Rh15AgCu2In12Zn6 (No. 6)
functional: ML-r²SCAN
Young's modulus: 143 GPa

RhLaS3 (No. 62)
functional: ML-r²SCAN
hole effective mass including the polaron correction: 1.0 m₀

SnGe5Si (No. 17)
functional: ML-r2SCAN shifted to the HSE06 gap
optical absorption coefficient for vertical transitions at a wavelength of 589 nm: 22 per μm

MnLi2P4O12 (No. 62)
functional: ML-r2SCAN+U
Debye characteristic temperature from the first moment of the phonon spectrum: 997 K

MoGa2BaO6 (No. 15)
functional: ML-r2SCAN+U
mean sound velocity vm: 3.2 km s⁻¹

SnTl3F7 (No. 8)
functional: ML-r2SCAN shifted to the HSE06 gap
photon energy at which the direct absorption coefficient reaches 1 μm⁻¹: 4.5 eV

IrCaAgO6 (No. 163)
functional: ML-r²SCAN
phonon free energy Fph(1000 K): -241 meV per atom

TiLi2Y8 (No. 12)
functional: ML-r²SCAN
real dielectric function ε1(633 nm): -3